CsEuCr2O8 (P-3m1, #164) by ML-r²SCAN -> hole effective mass 10 m0